Estimated by a model fitted to DFT

{"compound": "monoclinic HfO2", "space_group": "P21/c", "system": "I on O's site next to Y on Hf's site", "method": "ML-estimated HSE06", "E_bind (> 0 is attractive) for neutral pair from neutral constituents [eV]": 5.31}
{"compound": "β-gallium oxide", "space_group": "C2/m", "system": "Cu–Ga complex (Cu(i)–Ga(i))", "method": "surrogate HSE06", "E_bind (> 0 is attractive) for E_F at midgap [eV]": -0.7}